Every entry in this file is a machine-learned estimate of what the listed functional would return, not a calculated or measured result. Some random noise has been added.

Estimated stepwise interstitial binding energy for a single Pt interstitial trapped by the Ge3V complex in Si (Fd-3m) (remark: all defects neutral) (ML-predicted HSE06): 4.1 eV.
What does ML-predicted HSE06 give for the overall binding energy of a vacancy decorated with one Sn and three Ga on adjacent substitutional sites in Ge (remark: all defects neutral)? about 2.45 eV.
System: Sc on the Si sublattice in the first coordination shell of B at a site normally held by Si in Si; functional: ML-predicted HSE06; pair stabilization energy (energy saved by combining two neutral defects into a neutral complex): about 1.0 eV.
Turning to the Sc_i defect and an interstitial O atom in adjacent positions in the Si lattice, the ML-predicted HSE06 neutral complex binding energy amounts to 1.2 eV.
